ML-estimated band-gap energy of Na2ZnGe2Se5.1O0.9 is 2.44 eV at RT. ML-estimated band-gap energy of Ga₀.₆₁₅Ge₀.₃₈Cu₀.₆₄₅S₁.₆Se₀.₄ is 2.08 eV at RT.